A fitted model's guesses for known or invented materials (not first-principles results)

Pb6O4(YO3)(NO3) (Pmmn) by ML-r2SCAN+rVV10 shifted to the HSE06 gap -> c-axis refractive index at 589 nm 2.27
PbAs2O4 (P21/c) by ML-r2SCAN+rVV10 -> total magnetic moment per atom 0.000 μB/atom